1. trigonal Ca5Ge3S11 (P3m1, No. 156): ML-r2SCAN+rVV10 effective mass of a hole (m*_h) 2.0 m₀
2. Y2CuZn2Ge (P-6m2): ML-r2SCAN meta-GGA predicted band gap E_g 0.0 eV
3. a-Si21.2Mg17Ti4.2O36.8N20.7: ML-r2SCAN meta-GGA (remark: a learned potential made the glass) formation energy -2.2 eV/atom
4. orthorhombic Na4HfF8(111) slab (Pnma, No. 62): ML-r2SCAN meta-GGA valence band maximum below the vacuum level 7.7 eV